According to ML-r²SCAN with HSE06 band edges, interstitial Ag in AgGaSe2 in I-42d (remark: further charges may be stable) has a transition level above valence band (+1/0) of 1.41 eV.

According to an ML model of the study of adsorption in HSE06 (starting from r²SCAN's structures), a (21-31)-oriented Hf3N6Sc2Ti surface in No. 191 has an adsorption energy of CO by HSE06 of -1.94 eV.

At the ML-HSE06 + SOC level, the In0.875Ga0.125Sb/In0.625Al0.375Sb interface (substrate: In0.8125Al0.1875Sb(001)) (remark: this method failed a lab check) shows a hole barrier from the first layer into the second of 0.14 eV.

At the ML-r²SCAN+rVV10 with HSE06 band edges level, Pm(Hg) in CdHg2MgTe4 in No. 121 (in the growth that favours it most) (remark: further charges may be stable) shows a formation energy with Fermi level in mid gap of 1.14 eV.